Machine-learning estimates, not calculations

With estimated hybrid DFT (HSE06), we obtain for Ge on In's site next to Te on O's site in bixbyite In2O3 (Ia-3) a binding energy Eb for Ge_In^{1+} + Te_O^{2+} -> (Ge_In–Te_O)^{3+} (energy cost of separating the pair) of 0.08 eV.
Calculations on the beryllium–calcium complex (Be_i–Ca_In) in InP with estimated hybrid DFT (HSE06) yield a binding energy Eb for Ca_In^{1-} + Be_i^{2+} -> (Ca_In–Be_i)^{1+} (energy cost of separating the pair) of 1.01 eV.
Calculations on Nb on Hf's site next to Re on Hf's site in HfO2 (Pca21) with ML-predicted hybrid DFT (HSE06) yield a binding energy Eb for EF at the CBM (energy cost of separating the pair) of -1.37 eV.
Calculations on the chlorine–boron complex (Cl_Se–B_W) in 2H-WSe2 with ML-hybrid DFT (HSE06) yield a binding energy Eb for neutral defects (energy cost of separating the pair) of 2 eV.
With ML-hybrid DFT (HSE06), we obtain for interstitial Ni next to interstitial O in beta-Ga2O3 (C2/m) a binding energy Eb for neutral defects (energy cost of separating the pair) of 1.7 eV.
With ML-predicted hybrid DFT (HSE06), we obtain for S on O's site next to interstitial Cu in hexagonal La2O3 (P-3m1) a binding energy Eb for S_O^{0} + Cu_i^{1-} -> (S_O–Cu_i)^{1-} (energy cost of separating the pair) of 0.74 eV.
With surrogate hybrid DFT (HSE06), we obtain for interstitial Ni next to interstitial O in ZnTe (F-43m) a binding energy Eb for EF at the VBM (energy cost of separating the pair) of 0.23 eV.
Calculations on Li on Zn's site next to Se on O's site in InGaZnO4 (P2/m) (an ordered alloy) with estimated hybrid DFT (HSE06) yield a binding energy Eb for Li_Zn^{1-} + Se_O^{0} -> (Li_Zn–Se_O)^{1-} (energy cost of separating the pair) of 0.14 eV.